These calculated values have been blurred a little, so none is exact

compound	space group	system	functional	remark	result
La2O3	P-3m1	Mg migration by the interstitial mechanism, hexagonal, charge +2	approximate r²SCAN	The lowest form's or the saddle's largest moves, in the smaller cell and then in HSE06, add up to over 0.8 Å, so HSE06's value is less sure	E$_{m}$ in the (0 0 1) plane 0.83 eV
bixbyite yttria	-	W hopping between interstitial positions, +2 charge state, unpaired electrons: 2	approximate r²SCAN	-	migration barrier for 3D percolation 2.21 eV
rutile titania	-	F hopping between interstitial positions, -1 charge state	approximate r²SCAN	In r2SCAN a form with the displaced host atom further from the guest, or the host further rearranged, lies up to 0.2 eV below the lowest compact form	ΔE$_{m}$ ([0 0 1] direction) 0.27 eV
rhombohedral lithium tantalate	-	Pd hopping between interstitial positions, neutral	approximate r²SCAN	In r2SCAN a form with the displaced host atom further from the guest, or the host further rearranged, lies up to 0.4 eV below the lowest compact form	E$_{m}$ in the (0 0 1) plane 0.31 eV
zinc-blende ZnSe	-	Cr hopping between interstitial positions, +1 charge state, unpaired electrons: 5	approximate r²SCAN	-	migration barrier for 3D percolation 0.85 eV
TiN	Fm-3m	Zn migration by the vacancy mechanism, rock-salt, on Ti's site, paired with a vacancy of Ti	approximate r²SCAN	-	migration barrier for 3D percolation 3.26 eV
3C-silicon carbide	-	N hopping between interstitial positions, neutral, unpaired electrons: 1	approximate HSE06	-	migration barrier for 3D percolation 2.15 eV
bulk 2H-tungsten diselenide	-	vacancy-mediated O diffusion on the Se sublattice, neutral	approximate HSE06	-	E$_{m}$ in the (0 0 1) plane 3.58 eV